Formula  Space group  System  Functional  Remark  Ionization potential [eV]
YMgScZrO6  R3  (01-15) surface  ML-r²SCAN  -  6.23
(110)-oriented ordered Ga₀.₅Al₀.₅As surface  #122  -  ML-r²SCAN  -  5.46
C13H6S12  P-1  (100) surface  ML-r²SCAN+rVV10  -  5.21
(001)-oriented NaGa₇As₆Te₂ surface  #115  -  ML-r²SCAN  -  2.29
(112)-oriented ordered In₀.₅Al₀.₅Cl₂ surface  #141  -  ML-r²SCAN+rVV10  -  7.06
(510)-oriented Zr₃N₄ surface  #15  -  ML-r²SCAN  -  4.88
MgHf4N6  C2/m  (001) surface  ML-r²SCAN  -  4.71
Tb(SO3)F  P21/m  (100) surface  ML-r²SCAN  4f levels left out  7.18
(0001)-oriented ZnGaSbTe surface  #160  -  ML-r²SCAN+rVV10  -  4.96
(001)-oriented NaAgSe surface  #11  -  ML-r²SCAN+rVV10  -  3.58
(010)-oriented Sn₄OSe₃ surface  #31  -  ML-r²SCAN+rVV10  -  4.61
(111)-oriented KY(TeO₃)₂ surface  #93  -  ML-r²SCAN  -  5.46
(0001)-oriented ordered Rb₀.₅Na₀.₅VO₂ surface  #166  -  ML-r²SCAN  -  1.80
(001)-oriented ordered MgSnSb₁.₅P₀.₅ surface  #5  -  ML-r²SCAN+rVV10  -  4.76
(110)-oriented KCu₇In₈S₁₆ surface  #82  -  ML-r²SCAN  -  4.90
CdGaInSe4  I-4  (100) surface  ML-r²SCAN+rVV10  -  6.13